These calculated values have been blurred a little, so none is exact

{"compound": "bixbyite In2O3", "system": "Ge_In-Zr_In complex", "method": "approximate HSE06", "binding energy (Fermi level at the conduction band's bottom) [eV]": -0.31}